Estimates for ideal, clean interfaces

When a TiAl(101)/W5Si3(101) (W5Si3 structure) stack is calculated with ML-estimated r2SCAN+rVV10 (remark: this method has passed no lab check, and failed one on pairs that react), the work of separation W_sep is 4 J/m2. When ScPd3(110) [Pm-3m] grown on Ta(100) [Im-3m] is calculated with ML-estimated r2SCAN+rVV10, the work of separation W_sep is 4.4 J/m2. We ran ML-estimated r2SCAN+rVV10 on Mo5Ge3(101) [I4/mcm] grown on CaSnO3(0001) [R-3] (remark: this method failed a lab check: work of separation) and found that its work of separation W_sep is 1.2 J/m2. When Ta3B2(110) [P4/mbm] grown on PtSi(101) [Pnma] is calculated with ML-estimated r2SCAN+rVV10, the work of separation W_sep is 4.3 J/m2. We ran ML-estimated r2SCAN+rVV10 on ZrMo2(110) [Fd-3m] grown on MoP(10-10) [P-6m2] and found that its work of separation W_sep is 4.2 J/m2. When Cmcm SrSn(001) on Fm-3m GeTe(110) is calculated with ML-estimated r2SCAN+rVV10 (remark: this method failed a lab check: work of separation), the work of separation W_sep is 0.9 J/m2. When YNi2(110) [Fd-3m] grown on HgPo(110) [Fm-3m] is calculated with ML-estimated r2SCAN+rVV10, the work of separation W_sep is 2.7 J/m2. When PdCoO2(01-15) [R-3m] grown on Ba2ZnSb2(010) [Ibam] is calculated with ML-estimated r2SCAN+rVV10 (remark: this method failed a lab check: work of separation), the work of separation W_sep is 1.9 J/m2. We ran ML-estimated r2SCAN+rVV10 on Co3O4(111) [Fd-3m] grown on Al2O3(100) [C2/m] and found that its work of separation W_sep is 0.9 J/m2. We ran ML-estimated r2SCAN+rVV10 on Zn(0001) on WO2(111) (tugarinovite structure) (remark: this method has passed no lab check, and failed one on pairs that react) and found that its work of separation W_sep is 0.9 J/m2. When P63/mmc Zr2InN(0001) on Cmcm LaRh(111) is calculated with ML-estimated r2SCAN+rVV10, the work of separation W_sep is 3 J/m2. When ZrW2(110) [Fd-3m] grown on LaCuO3(10-14) [R-3c] is calculated with ML-estimated r2SCAN+rVV10, the work of separation W_sep is 5.6 J/m2. When P-3m1 SrMg2N2(0001) on Ibam SiSe2(010) is calculated with ML-estimated r2SCAN+rVV10, the work of separation W_sep is 0.3 J/m2. When ScPt3(110) [Pm-3m] grown on ZnAl2O4(100) [Fd-3m] is calculated with ML-estimated r2SCAN+rVV10 (remark: this method failed a lab check: work of separation), the work of separation W_sep is 2.6 J/m2. We ran ML-estimated r2SCAN+rVV10 on RhTe(10-11) [P63/mmc] grown on BaAgP(0001) [P63/mmc] (remark: this method failed a lab check: work of separation) and found that its work of separation W_sep is 1.2 J/m2. We ran ML-estimated r2SCAN+rVV10 on Ru2Si(001) [Pnma] grown on YSi(010) [Cmcm] and found that its work of separation W_sep is 3.5 J/m2. We ran ML-estimated r2SCAN+rVV10 on WN(0001) [P-6m2] grown on Ta2N(0001) [P-31m] and found that its work of separation W_sep is 6.8 J/m2. We ran ML-estimated r2SCAN+rVV10 on MoB2(10-11) [R-3m] grown on CaSe(100) [Fm-3m] (remark: this method failed a lab check: work of separation) and found that its work of separation W_sep is 1.2 J/m2. We ran ML-estimated r2SCAN+rVV10 on SrS(100) [Fm-3m] grown on Sr4P2O(001) [I4/mmm] and found that its work of separation W_sep is 0.5 J/m2. We ran ML-estimated r2SCAN+rVV10 on Ta2Ni(211) [I4/mcm] grown on NaLuS2(10-14) [R-3m] (remark: this method failed a lab check: work of separation) and found that its work of separation W_sep is 1.7 J/m2. When an AgMg(110)/TaSi2(10−11) (C40 structure) stack is calculated with ML-estimated r2SCAN+rVV10 (remark: this method has passed no lab check, and failed one on pairs that react), the work of separation W_sep is 2.2 J/m2. We ran ML-estimated r2SCAN+rVV10 on VRh3(111) [Pm-3m] grown on Ti3O(10-10) [P-31c] and found that its work of separation W_sep is 4.4 J/m2. When Dy2O2Te(103) [I4/mmm] grown on Rb2Te(110) [Fm-3m] is calculated with ML-estimated r2SCAN+rVV10, the work of separation W_sep is 0.4 J/m2. When C2/c Ta6S(001) on Pnma SrH2(100) is calculated with ML-estimated r2SCAN+rVV10 (remark: this method failed a lab check: work of separation), the work of separation W_sep is 1.7 J/m2.